formula & symmetry & theory & static dielectric constant \\
\hline
InTm(BSe$_{3}$)$_{2}$ & R-3 & ML-r2SCAN meta-GGA & 14 \\
SnCuScSeS2 & Cmcm & ML-r2SCAN meta-GGA & 64 \\
Zn$_{3}$Cd$_{3}$Si$_{7}$As$_{14}$ & I-4 & ML-r²SCAN and r²SCAN+rVV10 & 13 \\
Ba$_{14}$SiAu$_{2}$O$_{21}$ & P4$_{2}$/nmc & ML-r²SCAN and HSE06 & 20 \\
Ag$_{2}$CuO$_{4}$ & P-1 & ML-PBEsol+U & 16 \\
Zn$_{4}$Si$_{3}$Sn$_{15}$S$_{40}$ & P-1 & ML-r²SCAN and r²SCAN+rVV10 & 12 \\
Cd$_{2}$GeO$_{4}$ (cadmium orthogermanate) & Pbam & ML-r²SCAN+U and HSE06 & 15 \\
Ga$_{28}$Ge$_{8}$Sb$_{14}$Se$_{8}$S & I-42m & ML-r²SCAN and r²SCAN+rVV10 & 16 \\